- Ge12O3N14 [Cm, No. 8], (31-1) surface, from the bulk band edges: ML-r2SCAN ionisation energy 6.76 eV
- amorphous 48ZrO2–37.7HfO2–14.3La2O3 (mol%): ML-r2SCAN+rVV10 (remark: a learned potential made the glass) Young's modulus 121 GPa
- amorphous 73.4GeO2–21.5Bi2O3–5.1Al2O3 (mol%): ML-r2SCAN with HSE06's shift (remark: a learned potential made the glass; this method failed a lab check) predicted Tauc band gap 4.19 eV
- Ti3TlS [Cmcm], (001) surface: ML-r2SCAN specific surface energy 1.51 J m-2
- AuAsSe2 [Pnma]: ML-HSE06+D3 predicted electronic band gap 0.78 eV
- PuURa2O6 [Fm-3m, No. 225]: ML-r2SCAN+U electron effective mass 4.9 m_0
- amorphous Si0.56B0.44O0.781N0.666: ML-r2SCAN (remark: a learned potential made the glass) εs 5.01
- Cd2OSe [I-42d], (001) surface, from the bulk band edges: ML-r2SCAN ionisation energy 5.60 eV
- In2Zn2O5 [Pmm2, No. 25]: ML-r2SCAN mh 1.97 m_0
- Ga7Gd8BO24 [P-1, No. 2]: ML-r2SCAN shear modulus 87 GPa
- AgIr2Te [P-3m1, No. 164], (0001) surface: ML-r2SCAN specific surface energy 0.13 J m-2
- SnZnCuAgTe4 [I-4, No. 82], substitutional Al impurity at the Sn site: ML-r2SCAN+rVV10 with HSE06 band edges (remark: further charges may be stable) acceptor ionization energy (0/-1) 0.03 eV
- junction between AlAsP (P content 93.75%) and AlGaAs (Al content 25%), strained to Al0.0625Ga0.9375As (001): ML-HSE06 + spin-orbit coupling (remark: this method failed a lab check) valence band offset Ev(AlAs0.0625P0.9375) − Ev(Al0.25Ga0.75As) -0.74 eV
- amorphous 52MgO–48TiO2 (mol%): ML-r2SCAN with HSE06's shift (remark: a learned potential made the glass; this method failed a lab check) predicted Tauc band gap 4.33 eV
- Na2LaBiS4 [P2/m], (10-2) surface, from the bulk band edges: ML-r2SCAN+rVV10 ionisation energy 5.02 eV
- NiSi2 contact on CdS (0001): ML-r2SCAN interface energy E_int 0.79 J m-2
- Hf2AcN3 [P-3m1, No. 164]: ML-r2SCAN shear modulus 137 GPa
- IrRbO3 [Cmcm, No. 63], (010) surface: ML-r2SCAN workfunction 1.76 eV
- Ga2CdCu3Te2Br6 [P-1, No. 2]: ML-HSEsol low-frequency dielectric constant 7.1
- MnSrO2Br [Cmcm, No. 63]: ML-r2SCAN+U predicted electronic band gap 3.25 eV
- InAl2RhMg2Y3 [Amm2, No. 38]: ML-r2SCAN predicted electronic band gap 0.00 eV
- Ga (010)/1L-WSi2N4 contact: ML-r2SCAN+rVV10 with HSE06 band edges (remark: this method failed a lab check) φBn 1.43 eV
- TiCaN2 [P4/nmm, No. 129], N vacancy: ML-HSE06 (remark: further charges may be stable) (+1/0) level relative to the valence band maximum 1.98 eV
- Sr4Ge4Ir2Pt3Au3 [Pmmn, No. 59], neutral Pt vacancy, under platinum-rich conditions: ML-r2SCAN formation energy E_f 1.18 eV
- Nb3Te4 contact on AlGaN2 (10-10): ML-r2SCAN interface energy E_int 1.69 J m-2
- monolayer SnSe on TiN(110): ML-r2SCAN+rVV10 ideal work of separation (unrelaxed) 3.06 J m-2
- Bi2VSr [R-3m, No. 166]: ML-r2SCAN+rVV10 predicted electronic band gap 0.00 eV
- PtPd2Mg4 [R-3m, No. 166]: ML-r2SCAN shear modulus 34.2 GPa
- Fm-3m CsH(111) on P63/mmc MoSe2(0001): ML-r2SCAN+rVV10 (remark: this method failed a lab check) interfacial work of separation 0.23 J m-2
- nickel monoaluminide [P213, No. 198], (110) surface: ML-r2SCAN workfunction 4.65 eV
- Pt4GeInBi3 [P-6m2, No. 187]: ML-r2SCAN shear modulus 29.0 GPa
- Al2O3–Al3Cu interface, interfacial oxygen 4.5 nm⁻²: ML-r2SCAN (remark: a learned potential made the glass) work of separation W_sep without relaxation 2.60 J m-2